{"compound": "Ti2Th2N3", "space_group": "C2/m", "method": "ML-r²SCAN", "resistivity at 300 K [μΩ cm]": 49}
{"compound": "Zr3W/a-Al2O3 stack", "method": "ML-r²SCAN", "remark": "a learned potential made the glass", "unrelaxed work of separation [J/m²]": 3.58}
{"compound": "tetragonal VZn2Sn", "space_group": "P4/mmm, #123", "method": "ML-r²SCAN", "estimated band gap [eV]": 0.00}
{"compound": "InAs(110) covered by Pt6Si5(001)", "method": "ML-r2SCAN+rVV10", "remark": "this method failed a lab check", "work of separation [J/m²]": 1.57}
{"compound": "monoclinic Rb2TiBr4Cl2", "space_group": "C2/m, #12", "method": "ML-r2SCAN+rVV10", "electron effective mass [m_e]": 2.72}
{"compound": "non-crystalline Si34Sb6Se60 (at.%)", "method": "ML-r2SCAN+D3", "remark": "a learned potential made the glass", "formation energy [eV/atom]": -0.32}
{"compound": "monoclinic KLaTi2O6", "space_group": "C2/c, #15", "system": "lanthanum hopping between interstitial positions, ion charge: 2, path: the easiest", "method": "ML-r2SCAN on a learned potential's paths", "migration barrier [eV]": 1.21}
{"compound": "tetragonal Cs3USe8", "space_group": "I-42m, #121", "method": "ML-r2SCAN+rVV10", "estimated band gap [eV]": 1.06}